Machine-learning estimates for materials that may not exist

Compound & Theory & Remark & Valence band lineup (film measured from the substrate) [eV] \\
\hline
I41/amd ThSiO4(100) on C2/m Ga2O3(100) & ML-r2SCAN+rVV10 with HSE06 band edges & - & -0.42 \\
P6$_3$/mmc BN (0001)/C2/c LuNbO$_4$ (010) interface & ML-r2SCAN+rVV10 with HSE06 band edges & - & 1.88 \\
Cc Cu2SiSe3(010) on R-3c AlF3(10-14) & ML-r2SCAN+rVV10 with HSE06 band edges & - & 6.84 \\
R$\bar{3}$m RbTbS$_2$ (10$\bar{1}$1)/P$\bar{3}$m1 AgScSe$_2$ (10$\bar{1}$4) interface & ML-r2SCAN+rVV10 with HSE06 band edges & 4f levels left out & -1.30 \\
Fd$\bar{3}$m C (100)/R$\bar{3}$m KErTe$_2$ (10$\bar{1}$1) interface & ML-r2SCAN+rVV10 with HSE06 band edges & 4f levels left out & -0.79 \\
P4/nmm NdSF(001) on Pa-3 MgTe2(100) & ML-r2SCAN+rVV10 with HSE06 band edges & 4f levels left out & -1.70 \\
Fm$\bar{3}$m MgO (100)/P$\bar{3}$m1 HfS$_2$ (0001) interface & ML-r2SCAN+rVV10 with HSE06 band edges & - & 0.26 \\
Fm$\bar{3}$m SrS (100)/P2$_1$3 OsSi (110) interface & ML-r2SCAN+rVV10 with HSE06 band edges & - & -2.17 \\
P63/m AcBr3(10-10) on Pnna GeAsSe(001) & ML-r2SCAN+rVV10 with HSE06 band edges & - & -1.54 \\
Fm$\bar{3}$m MgSe (100)/I4/mmm La$_2$O$_2$Te (101) interface & ML-r2SCAN+rVV10 with HSE06 band edges & - & -0.87 \\
P4$_2$/mnm TiO$_2$ (110)/P$\bar{3}$m1 ZrS$_2$ (0001) interface & ML-r2SCAN+rVV10 with HSE06 band edges & - & -1.34 \\
Fm$\bar{3}$m KF (100)/P4mm BaTiO$_3$ (100) interface & ML-r2SCAN+rVV10 with HSE06 band edges & - & -2.87 \\
Fd$\bar{3}$m C (110)/P6$_3$/mmc MoTe$_2$ (0001) interface & ML-r2SCAN+rVV10 with HSE06 band edges & - & -1.27 \\
P6$_3$/mmc GaSe (0001)/F$\bar{4}$3m CdTe (110) interface & ML-r2SCAN+rVV10 with HSE06 band edges & - & -0.04 \\
I4$_1$/a CaMoO$_4$ (001)/Fd$\bar{3}$m Ge (111) interface & ML-r2SCAN+rVV10 with HSE06 band edges & - & -4.37 \\
Fm$\bar{3}$m NaF (100)/R$\bar{3}$m Bi$_2$Te$_2$S (0001) interface & ML-r2SCAN+rVV10 with HSE06 band edges & - & -3.23 \\